Approximate values from a learned model for known or invented materials (not simulated directly)

We ran ML-r²SCAN+U on Nb4Mn2Ni4Sr4O23 [C2/m, no. 12] and found that its estimated band-gap energy is 0.11 eV.
We ran ML-r²SCAN+rVV10 on W2S5 [R-3m, no. 166] and found that its estimated band-gap energy is 0.00 eV.
When Ag2AuSiS4 [I-42m] is calculated with ML-r²SCAN, the estimated band-gap energy is 0.00 eV.
When Hf6Se3Ge6LaTe2 [Imm2, no. 44] is calculated with ML-r²SCAN+rVV10, the estimated band-gap energy is 0.00 eV.